Surrogate-model predictions

| compound | method | remark | work of separation [J/m²] |
|---|---|---|---|
| rhombohedral LaCuO3(01-12)/cubic Rh2P(100) interface | ML-estimated r²SCAN+rVV10 | - | 4 |
| orthorhombic BaAg2(011)/cubic ZnCr2O4(111) interface | ML-estimated r²SCAN+rVV10 | this method failed a lab check: work of separation | 1.8 |
| cubic Ca(110)/hexagonal LaZn5(0001) interface | ML-estimated r²SCAN+rVV10 | - | 1.79 |
| cubic ThGe(100)/hexagonal AuSn(0001) interface | ML-estimated r²SCAN+rVV10 | - | 2.17 |
| Pnma SrRuO3(010) on Pnma IrGe(001) | ML-estimated r²SCAN+rVV10 | - | 1.92 |
| hexagonal WC(10-10)/TiSi2(010) [Fddd] interface | ML-estimated r²SCAN+rVV10 | - | 3.78 |
| tetragonal CuAl2(110)/orthorhombic BaPd(010) interface | ML-estimated r²SCAN+rVV10 | - | 1.54 |
| tetragonal Nb5Se4(110)/tetragonal Sr3Ti2O7(001) interface | ML-estimated r²SCAN+rVV10 | this method failed a lab check: work of separation | 0.8 |